Estimates, from a fitted model

Columns: ML-estimated incompressibility [GPa]; ML-estimated highest optical phonon frequency [cm⁻¹]
Mg3C2Br2O12, 43.4 1400
K24Ge136, 54 260
RbS8Cu5P2, 65 550
TiSn7Pt2, 99 200
Zr0.5Hf0.5C0.994, 230 570
Mn2.43Fe0.47Sr0.12Al1.98Si2.1C0.9O12, 143 1300
BaCaPdO3, 102 610
Eu0.5Ba0.5O, 86 250